A fitted model's guesses for possibly hypothetical materials (not calculations)

| formula | symmetry | system | theory | heat of solution from its element [eV] |
|---|---|---|---|---|
| Hf | P63/mmc | isolated Au impurity | ML-r²SCAN | -0.46 |
| Pd | P63/mmc | isolated Co impurity | ML-r²SCAN+rVV10 | -0.13 |